# Learned estimates of DFT results for real and hypothetical materials

(102)-oriented monoclinic Ba8CuIn2 surface (C2/m)
functional: ML-RPBE
adsorption energy of OH by RPBE: -2.03 eV

trigonal Ta2MnNi3SiGe2 (P3m1)
functional: ML-DFT (r2SCAN)
estimated band gap: 0.00 eV